Estimates for ideal, clean interfaces

We ran ML-predicted r2SCAN+rVV10 on Ga2O3(11−20) (corundum structure) covered by RuAl(110) (remark: this method failed a lab check: a work of adhesion's change between two substrates) and found that its W_sep is 2.46 J/m2.
We ran ML-predicted r2SCAN+rVV10 on R-3 CaPtF6(01-12) on I-42m Zr3GeO8(101) and found that its W_sep is 0.9 J/m2.
When Pt3Si(10-1) on Zr(0001) is calculated with ML-predicted r2SCAN+rVV10, the W_sep is 4.97 J/m2.
We ran ML-predicted r2SCAN+rVV10 on Ni3P(110) on TiB(001) and found that its W_sep is 4.4 J/m2.